Surrogate-model predictions

zinc-blende SiGe [F-43m], C on Si's site next to Pt on Ge's site, an ordered alloy
functional: ML-predicted HSE06 hybrid DFT
binding energy (isolated defects minus complex) for neutral pair from neutral constituents: 0.51 eV

germanium [No. 227], C_{i} diffusion, diamond-cubic, q = -2
functional: ML-r2SCAN meta-GGA
migration barrier: 0.64 eV

w-aluminum nitride, pair made of aluminum-site indium and vanadium in an interstitial position
functional: estimated HSE06 hybrid DFT
remark: shallow levels aren't counted
transition level ε(+1/+2) measured from the VBM: 2.7 eV

monoclinic gallia, calcium–nickel complex (Ca_{Ga}–Ni_{i})
functional: ML-HSE06 hybrid DFT
binding energy (isolated defects minus complex) for (Ca_{Ga}-Ni_{i})^-1 formed from Ca_{Ga}^-1 + Ni_{i}^0: 0.31 eV

yttrium(III) oxide [No. 206], migration of the As_{O}–v_{O} pair, bixbyite, q = +1
functional: ML-estimated r2SCAN meta-GGA
migration barrier: 2.12 eV

zinc-blende indium(III) phosphide, magnesium–tungsten complex (Mg_{In}–W_{In})
functional: surrogate HSE06 hybrid DFT
remark: shallow levels aren't counted
transition level ε(0/+1) measured from the VBM: 0.96 eV

monoclinic HfO2 [P21/c], Al on Hf's site next to Br on O's site
functional: surrogate HSE06 hybrid DFT
binding energy (isolated defects minus complex) for (Al_{Hf}-Br_{O})^0 formed from Al_{Hf}^-1 + Br_{O}^+1: 1.7 eV

hexagonal gallium(III) nitride, tin–titanium complex (Sn_{Ga}–Ti_{Ga})
functional: ML-estimated HSE06 hybrid DFT
binding energy (isolated defects minus complex) for Fermi energy at mid-gap: -0.42 eV

ordered Hf0.5Zr0.5O2 [No. 7], aluminum–antimony complex (Al_{Zr}–Sb_{Zr}), alloy in an ordered configuration
functional: ML-estimated HSE06 hybrid DFT
binding energy (isolated defects minus complex) for Fermi energy at mid-gap: 0.37 eV

IGZO [No. 10], germanium–rhenium complex (Ge_{Zn}–Re_{Ga}), alloy in an ordered configuration
functional: ML-estimated HSE06 hybrid DFT
remark: shallow levels aren't counted
transition level ε(+4/+5) measured from the VBM: 1.28 eV

zinc telluride [No. 216], migration of the S_{Te}–v_{Te} pair, zinc-blende, q = -2
functional: surrogate r2SCAN meta-GGA
migration barrier: 2.17 eV

rutile germanium oxide [No. 136], aluminum–iron complex (Al_{Ge}–Fe_{Ge})
functional: surrogate HSE06 hybrid DFT
remark: shallow levels aren't counted
transition level ε(-2/-1) measured from the VBM: 1.9 eV

2H-molybdenum(IV) sulfide, tantalum–nickel complex (Ta_{Mo}–Ni_{i})
functional: ML-predicted HSE06 hybrid DFT
binding energy (isolated defects minus complex) for neutral pair from neutral constituents: 1.3 eV

silicon carbide [No. 186], Bi_{i} diffusion, 4H, q = +1
functional: ML-r2SCAN meta-GGA
migration barrier: 2.66 eV

sapphire (aluminium oxide), fluorine–copper complex (F_{O}–Cu_{i})
functional: ML-HSE06 hybrid DFT
binding energy (isolated defects minus complex) for (F_{O}-Cu_{i})^+2 formed from F_{O}^+1 + Cu_{i}^+1: -0.23 eV

cubic gallium(III) arsenide, aluminum–germanium complex (Al_{Ga}–Ge_{Ga})
functional: surrogate HSE06 hybrid DFT
binding energy (isolated defects minus complex) for (Al_{Ga}-Ge_{Ga})^+1 formed from Al_{Ga}^0 + Ge_{Ga}^+1: -0.02 eV